{"formula": "NbMnP", "sg": "I4mm", "xc": "ML-DFT-r2SCAN", "spin polarisation at Fermi level [%]": -7}